Values estimated by a neural network for possibly hypothetical materials:

tetragonal Ba4GeBi4 (P42/nmc)
functional: ML-r²SCAN+rVV10
bulk modulus: 28.9 GPa

orthorhombic CH4RbN3 (Pnma)
functional: ML-r²SCAN and r²SCAN+rVV10
electronic permittivity: 2.78

monoclinic NaAgAl2S4 (Pc), (010) facet
functional: ML-r²SCAN
adsorption energy of CH3 by r2SCAN: 1.21 eV

orthorhombic Nd2NCl3 (Pbcn), (100) facet
functional: an ML model of the study of adsorption in HSE06 (starting from r²SCAN's structures)
adsorption energy of HCOO by HSE06: 0.53 eV